Mg4AgIn5 [#123], (100) slab; ML-r2SCAN; work function φ 3.93 eV
Sc4Mg11Si [#187], (0001) slab; ML-r2SCAN; work function φ 3.69 eV
AcAl2Cu [Cmcm], (130) surface; ML-r2SCAN; work function φ 3.48 eV
CaPd2In2 [I4/mmm], (001) surface; ML-r2SCAN; work function φ 2.96 eV
CoTi3I2 [#186], (0001) slab; ML-r2SCAN+D4; work function φ 3.85 eV
ScZn2In [I4/mmm], (301) surface; ML-r2SCAN; work function φ 4.01 eV
ScMg2Ag3 [#164], (11-22) slab; ML-r2SCAN; work function φ 3.68 eV
Cs6SSn2 [#166], (10-14) slab; ML-r2SCAN; work function φ 1.64 eV